Rough figures, taken from calculations and perturbed at random

crystal, case, method, "E_bind (Sr_Hf′′ + Ta_Hf^{•} ⇌ (Sr_Hf-Ta_Hf)′, energy cost of separating the pair) [eV]"
monoclinic hafnia, Sr_Hf-Ta_Hf pair, approximate DFT-HSE06, 0.55